Within ML-DFT (r2SCAN), Rb<sub>16</sub>PbHg<sub>7</sub>F<sub>32</sub> (space group P4/mmm) (remark: without LO-TO splitting) is found to have a highest zone-center phonon frequency of 428 cm-1.

TlBi24Ga7O48 (space group Cm) was studied in ML-DFT (r2SCAN) (remark: without LO-TO splitting), where its highest zone-center phonon frequency equals 717 cm-1.

EuThF<sub>6</sub> (space group Cmme) was studied in ML-DFT (r2SCAN) (remark: without LO-TO splitting), where its highest zone-center phonon frequency equals 475 cm-1.

Within ML-r²SCAN+rVV10, Ba<sub>3</sub>SrBr<sub>6</sub>O (space group P6<sub>3</sub>mc) (remark: without LO-TO splitting) is found to have a highest zone-center phonon frequency of 361 cm-1.

ScZnFeReF<sub>11</sub> (space group F-43m) was studied in ML-r²SCAN+U (remark: without LO-TO splitting), where its highest zone-center phonon frequency equals 663 cm-1.

BeC2O4 (space group P21/c) was studied in ML-DFT (r2SCAN) (remark: without LO-TO splitting), where its highest zone-center phonon frequency equals 1791 cm-1.

Within ML-r²SCAN+U, Li<sub>7</sub>V<sub>2</sub>Ru<sub>5</sub>WO<sub>23</sub> (space group P3<sub>1</sub>21) (remark: without LO-TO splitting) is found to have a highest zone-center phonon frequency of 853 cm-1.

Within ML-DFT (r2SCAN), Ag<sub>6</sub>Ga<sub>2</sub>RuO<sub>12</sub> (space group C2/m) (remark: without LO-TO splitting) is found to have a highest zone-center phonon frequency of 664 cm-1.

Ba<sub>2</sub>AuInO<sub>4</sub> (space group P4/mmm) was studied in ML-DFT (r2SCAN) (remark: without LO-TO splitting), where its highest zone-center phonon frequency equals 691 cm-1.

Within ML-DFT (r2SCAN), BaZnO<sub>2</sub> (barium zincate) (space group P3<sub>1</sub>21) (remark: without LO-TO splitting) is found to have a highest zone-center phonon frequency of 630 cm-1.

V<sub>3</sub>S<sub>4</sub> (trivanadium tetrasulfide) (space group R-3) was studied in ML-r²SCAN+rVV10 (remark: without LO-TO splitting), where its highest zone-center phonon frequency equals 382 cm-1.

Within ML-PBEsol+U, KEuPtO<sub>3</sub> (space group C2/m) (remark: without LO-TO splitting) is found to have a highest zone-center phonon frequency of 674 cm-1.

ZnH22C20N6O10 (space group P21) was studied in ML-DFT (r2SCAN) (remark: without LO-TO splitting), where its highest zone-center phonon frequency equals 3599 cm-1.

ordered NaGa<sub>0.5</sub>Al<sub>0.5</sub>Te<sub>2</sub> (space group I-42m) was studied in ML-r²SCAN+rVV10 (remark: without LO-TO splitting), where its highest zone-center phonon frequency equals 313 cm-1.

Within ML-DFT (r2SCAN), MnCr2V2S8 (space group Imm2) (remark: without LO-TO splitting) is found to have a highest zone-center phonon frequency of 399 cm-1.

Within ML-DFT (r2SCAN), ZrRuVGa (space group C2/c) (remark: without LO-TO splitting) is found to have a highest zone-center phonon frequency of 270 cm-1.